Machine-learning estimates, not calculations

ML-estimated HSE06 run on zinc-blende GaAs (F-43m), nearest-neighbour pair of the Te_As substitutional defect and an extra As atom between lattice sites finished: charge-conserving binding energy for Te_As(+1) + As_i(0) → Te_As–As_i(+1) = 0.04 eV